Task: estimate the ML-HSE06 result for Na2CBr (Immm).
Answer: estimated band gap 4.7 eV